Estimates for ideal, clean interfaces

ML-estimated r2SCAN+rVV10 predicts that Fm-3m Na2S (111) on top of I-42d AgAlS2 (110) has a W_sep of 0.36 J m⁻².

ML-estimated r2SCAN+rVV10 gives Fm-3m NbN (100) on top of P6_3/mmc Ta2GaC (0001) a W_sep of 3.46 J m⁻².

ML-estimated r2SCAN+rVV10 gives Pmmn Cu3Al (001) on top of P3_121 GaPO4 (0001) (remark: this method failed a lab check: work of separation) a W_sep of 1.89 J m⁻².

ML-estimated r2SCAN+rVV10 gives I4/mmm In (110) on top of Cmcm ScGe2 (010) a W_sep of 1.48 J m⁻².

ML-estimated r2SCAN+rVV10 predicts that P-6m2 NbN(10-10) on I4/mmm SrGa4(101) has a W_sep of 1.32 J m⁻².

ML-estimated r2SCAN+rVV10 gives Amm2 BaTiO3(010) on P63/mmc SrIn2P2(10-10) a W_sep of 0.63 J m⁻².

ML-estimated r2SCAN+rVV10 predicts that P6_3mc ZnS (0001)A on top of P6_3/mmc SrCuAs (0001) has a W_sep of 0.81 J m⁻².

ML-estimated r2SCAN+rVV10 gives P4/mmm PdHg (110) on top of Fddd TiSi2 (111) a W_sep of 2.07 J m⁻².

ML-estimated r2SCAN+rVV10 predicts that I41/a CaWO4(112) on I-42d ZnCN2(110) has a W_sep of 0.57 J m⁻².

ML-estimated r2SCAN+rVV10 predicts that Pm-3m YAg (110) on top of R-3m CuCrO2 (11-20) (remark: this method failed a lab check: work of separation) has a W_sep of 2.68 J m⁻².

ML-estimated r2SCAN+rVV10 predicts that Pm-3m YB6 (111) on top of Fm-3m K2SiF6 (111) (remark: this method failed a lab check: work of separation) has a W_sep of 0.41 J m⁻².

ML-estimated r2SCAN+rVV10 gives Fm-3m HoTe (100) on top of Fd-3m Fe3O4 (100) a W_sep of 2.13 J m⁻².

ML-estimated r2SCAN+rVV10 gives Imma BaAg2 (121) on top of I4_122 CdAs2 (110) (remark: this method failed a lab check: work of separation) a W_sep of 1.37 J m⁻².

ML-estimated r2SCAN+rVV10 predicts that P6_3/mmc Zr (0001) on top of R-3m RbSmO2 (0001) (remark: this method failed a lab check: work of separation) has a W_sep of 0.38 J m⁻².

ML-estimated r2SCAN+rVV10 predicts that P63/mmc Lu(0001) on F-43m AlP(110) (remark: this method failed a lab check: work of separation) has a W_sep of 2.34 J m⁻².

ML-estimated r2SCAN+rVV10 predicts that Pmn2_1 AgCd2GaS4 (010) on top of I4/m Ga2Te5 (100) has a W_sep of 0.38 J m⁻².